Neural-network predictions for real and hypothetical materials (not first-principles results):

When monoclinic Ag<sub>3</sub>In<sub>4</sub>Si<sub>2</sub> (C2/m) is calculated with ML-r²SCAN, the ε<sub>2</sub> at 633 nm is 26.5.

When V5Mn4Co (P4/mmm) is calculated with ML-r²SCAN, the ε<sub>2</sub> at 633 nm is 20.4.